Estimates from a network trained on simulations:

uranium aluminum germanide (U₂AlGe) [Amm2], (001) face by an ML model of the study of adsorption in HSE06 (starting from r2SCAN+rVV10's structures) -> adsorption energy of S by HSE06 -2.61 eV
Hf4Au8C9 [Cm], (110) surface by ML-RPBE -> adsorption energy of N by RPBE 0.53 eV
beryllium aluminum boride (BeAlB₆) [Cmce], (010) face by an ML model of the study of adsorption in HSE06 (starting from r2SCAN's structures) -> adsorption energy of H by HSE06 -0.85 eV
intermetallic YMg₃Pd₄ [P4/mmm], (001) face by an ML model of the study of adsorption in HSE06+D4 (starting from r2SCAN's structures) -> adsorption energy of COOH by HSE06+D4 -2.00 eV
copper gold silicide (Cu₂Au₂Si) [Fmm2], (101) face by ML-RPBE -> adsorption energy of C by RPBE 3.47 eV
intermetallic CoRh₆Bi [P4/nmm], (001) face by ML-RPBE -> adsorption energy of S by RPBE -0.10 eV
Sr3WO6 [P1], (013) surface by an ML model of the study of adsorption in HSE06 (starting from r2SCAN's structures) -> adsorption energy of H by HSE06 -0.39 eV
intermetallic LaCoSn₅ [P4/mmm], (110) face by an ML model of the study of adsorption in HSE06 (starting from r2SCAN's structures) -> adsorption energy of CO by HSE06 -1.47 eV
Pr3Ag4Si4 [Immm], (121) surface by ML-RPBE -> adsorption energy of OH by RPBE -1.19 eV
V₆Te₄Se₃S [R3̄m], (101̄7) face by ML-r2SCAN meta-GGA -> adsorption energy of H by r2SCAN -0.02 eV
intermetallic Sc₁₂Ta₃V₂Ag₃ [P2₁/m], (311̄) face by an ML model of the study of adsorption in HSE06+D4 (starting from r2SCAN's structures) -> adsorption energy of O by HSE06+D4 -3.81 eV
AlBO₃ (aluminium orthoborate) [R3̄c], (011̄2) face by an ML model of the study of adsorption in HSE06+D4 (starting from r2SCAN's structures) -> adsorption energy of H by HSE06+D4 1.41 eV
C9H17B9FeO2 [P-1], (001) surface by ML-r2SCAN meta-GGA -> adsorption energy of H by r2SCAN 0.46 eV
intermetallic Fe₄Ni₅ [I4/mmm], (112) face by ML-BEEF-vdW, on RPBE's structures -> adsorption energy of O by BEEF-vdW -0.48 eV
CaNi₂₆Pd₂In₈Ga₃N₈ [Pm], (001) face by ML-RPBE -> adsorption energy of CO by RPBE -1.11 eV
FeP₄ (iron tetraphosphide) [Im3̄m], (110) face by an ML model of the study of adsorption in HSE06 (starting from r2SCAN's structures) -> adsorption energy of CO by HSE06 -1.39 eV
Ta3Ga2C [P4132], (110) surface by ML-RPBE -> adsorption energy of O by RPBE -2.21 eV
VAl6 [Cmcm], (111) surface by ML-RPBE -> adsorption energy of O by RPBE -1.69 eV
iron palladium nitride (Fe₃PdN) [P4̄m2], (104) face by ML-RPBE -> adsorption energy of H by RPBE -0.50 eV
BaPtO₃ (barium platinate) [Pnma], (100) face by an ML model of the study of adsorption in HSE06 (starting from r2SCAN's structures) -> adsorption energy of OH by HSE06 1.24 eV
intermetallic Ni₂PdZn₈ [Cmmm], (151) face by ML-RPBE -> adsorption energy of OH by RPBE -0.06 eV
intermetallic Pd₄Cu₃Sn [I4/mmm], (114) face by ML-RPBE -> adsorption energy of CO by RPBE -1.05 eV
Ni₅SeF₈ [C2/m], (101̄) face by an ML model of the study of adsorption in HSE06 (starting from r2SCAN+rVV10's structures) -> adsorption energy of CO by HSE06 -0.62 eV
Ba3Ca5Si4 [Pm], (010) surface by ML-r2SCAN meta-GGA -> adsorption energy of H by r2SCAN -0.66 eV
Cu2NiSi3 [P21/m], (001) surface by ML-RPBE -> adsorption energy of H by RPBE -0.19 eV
Mg₁₆SeS₁₅ [P1̄], (010) face by an ML model of the study of adsorption in HSE06 (starting from r2SCAN's structures) -> adsorption energy of CO by HSE06 -0.34 eV
CaIrO₃ (calcium iridate) [R3̄], (101̄1) face by ML-RPBE -> adsorption energy of OH by RPBE -0.10 eV
palladium indium arsenide (Pd₃InAs₃) [Cm], (010) face by an ML model of the study of adsorption in HSE06+D4 (starting from r2SCAN's structures) -> adsorption energy of H2O by HSE06+D4 -0.54 eV
hafnium tin arsenide (Hf₂SnAs₃) [P4̄m2], (001) face by ML-r2SCAN meta-GGA -> adsorption energy of N by r2SCAN 0.30 eV
intermetallic Cu₃Ga [P3̄c1], (101̄3) face by ML-r2SCAN meta-GGA -> adsorption energy of H by r2SCAN -0.28 eV
lanthanum copper sulfide (La₅CuS₈) [I4̄], (110) face by an ML model of the study of adsorption in HSE06 (starting from r2SCAN+rVV10's structures) -> adsorption energy of H by HSE06 0.46 eV
Ho2NiB10 [Pbam], (111) surface by ML-RPBE -> adsorption energy of H by RPBE -0.53 eV